Surrogate-model predictions

1. Nb4AlC3(0001) (P63/mmc)/CaAgP(10-10) (P-62m) interface: ML-estimated r²SCAN+rVV10 (remark: this method failed a lab check: work of separation) W_sep 3.17 J/m²
2. CaMg2As2(0001) (P-3m1)/PbSe(110) (Fm-3m) interface: ML-estimated r²SCAN+rVV10 W_sep 0.64 J/m²